WPr2O6 (P2_12_12_1), at a temperature of 300 K; ML-r2SCAN meta-GGA; isotopically pure lattice thermal conductivity: 2.44 W/(m K)
Sn4Be2MnMgP8 (P-1), temperature: 300; ML-r2SCAN+rVV10; mean lattice thermal conductivity with one isotope of each element at 300 K by the Boltzmann equation in r2SCAN: 13.7 W/(m K)
SnCaBa3P4 (P-43n), at a temperature of 300 K; ML-r2SCAN+rVV10; isotopically pure lattice thermal conductivity: 1.72 W/(m K)
Sr3MnSb2O9 (C2/c), at 300 K; ML-r2SCAN+U; isotopically pure lattice thermal conductivity: 1.69 W/(m K)
Tl2MgBaSe4S4 (P-1); ML-r2SCAN+rVV10; mean lattice thermal conductivity with one isotope of each element at 300 K by the Boltzmann equation in r2SCAN: 0.49 W/(m K)
Ga2In2KFr3O8 (Fmm2); ML-r2SCAN+rVV10; mean lattice thermal conductivity with one isotope of each element at 300 K by the Boltzmann equation in r2SCAN: 0.97 W/(m K)
ErNdB2N4 (R32); ML-r2SCAN meta-GGA; mean lattice thermal conductivity with one isotope of each element at 300 K by the Boltzmann equation in r2SCAN: 3.8 W/(m K)
ZnNa2SiTe4 (I-42m); ML-r2SCAN+rVV10; mean lattice thermal conductivity with one isotope of each element at 300 K by the Boltzmann equation in r2SCAN: 0.74 W/(m K)
Th2Mn2LaSr3O12 (P1), at a temperature of 300 K; ML-r2SCAN+U; isotopically pure lattice thermal conductivity: 2.42 W/(m K)
SnCr2ZnMgS6 (Ima2), at a temperature of 300 K; ML-r2SCAN meta-GGA; isotopically pure lattice thermal conductivity: 3.6 W/(m K)
AgGaSO (Pm), at a temperature of 300 K; ML-r2SCAN+rVV10; isotopically pure lattice thermal conductivity: 1.39 W/(m K)
NbSr3As3S (Pnma); ML-r2SCAN+rVV10; mean lattice thermal conductivity with one isotope of each element at 300 K by the Boltzmann equation in r2SCAN: 2.79 W/(m K)